Neither calculated nor measured, every value below is a machine-learned model's estimate of what the named method would find. Some random noise has been added.

The estimated r2SCAN functional places the segregation energy per dopant atom for Bi at a site normally held by Si where Re (hcp) meets SiGe(001) (remark: an idealized interface) at -1.5 eV.
What does estimated HSE06 give for the neutral-interstitial binding energy of one Na atom in an interstitial position attached to the Te3V complex in silicon? 1.4 eV.
System: one S atom in place of a host Si atom at the interface between amorphous Hf0.6Mg0.4O1.6 and Si(001) (remark: an idealized interface; a learned potential made the glass); functional: estimated r2SCAN; bulk-to-interface segregation energy: about -1.1 eV.
When an overlayer of Ni(001) on TiO2(110) (rutile structure) with a sheet density of 1.4e15 C atoms per cm² at the buried interface (remark: this method failed a lab check: a work of adhesion's change between two substrates) is treated with estimated r2SCAN+rVV10, the film-substrate work of separation (including relaxation, with the impurity remaining on the surface where it is more stable) is about 1.0 J/m2.
In estimated HSE06, the binding energy (cost of moving the two defects far apart, all species neutral) associated with the Se vacancy with one C atom in place of a host Se atom as its nearest neighbour in ZnSe (F-43m) is 2.70 eV.
The work of separation (relaxed, with the impurity staying on whichever surface gives the lower energy) that estimated r2SCAN+rVV10 assigns to Ag(111)/tugarinovite-type MoO2(010) with Cl at 0.87 monolayer coverage between film and substrate (remark: this method has passed no lab check, and failed one on pairs that react) is 1.4 J/m2.
If you need the pair binding energy (energy of the isolated neutral defects minus that of the neutral pair) for hafnon, HfSiO4 containing the Ni interstitial and interstitial Sc as nearest neighbours, estimated HSE06 gives 0.8 eV.
The defect binding energy (pair and separate parts all uncharged, positive means bound) for the Zn-on-Ge substitution directly beside a substitutional W atom in Ge (Fd-3m), according to estimated HSE06, is -0.03 eV.
The estimated r2SCAN+rVV10 film-substrate work of separation (including relaxation, with the impurity remaining on the surface where it is more stable) for Mo(110) on CrB-type NbB(010) with a sheet density of 1.3e15 C atoms per cm² trapped beneath the film (remark: this method has passed no lab check, and failed one on pairs that react) is 4.2 J/m².
System: a layer of Ta(110) on a substrate of N-ended ε-Fe2N-type Ta2N(11-21) with N at a coverage of 1/2 ML sandwiched between them (remark: this method has passed no lab check, and failed one on pairs that react); functional: estimated r2SCAN+rVV10; work of separation (relaxed, with the impurity staying on whichever surface gives the lower energy): about 2.7 J/m2.
Estimated r2SCAN puts the segregation energy (energy change on moving the dopant from inside the semiconductor to its most stable interface site) for the Ru_i defect at the Ge(001) face beneath a layer of Ru (remark: an idealized interface) at about -2.21 eV.
Estimated HSE06 | the Ba_Al substitutional defect adjacent to an empty Al lattice site in rhombohedral LaAlO3 (remark: all defects neutral) | pairwise binding energy | about 1.3 eV
What does estimated HSE06 give for the defect-pair binding energy (all species neutral, positive for attraction) of the Ag_i defect paired with a single Ti atom replacing Ge at nearest-neighbour distance in germanium? about 2.03 eV.
In this work, the defect-pair binding energy for the As-on-O substitution in the first coordination shell of a single Sc interstitial in ZrSiO4 (remark: all defects neutral) at the estimated HSE06 level is about 4.6 eV.
In the case of Zr at an interstitial site sitting between the VSn2 (relaxed from COD 1528218) film and the Ge(111) surface (remark: an idealized interface), the best-site segregation energy from estimated r2SCAN is -2.3 eV.
